These calculated values have been blurred a little, so none is exact

1. monoclinic HfO2 (space group P21/c), Zr_Hf–Ta_Hf complex: approximate HSE (+1/0) defect level above the top of the valence band 4.82 eV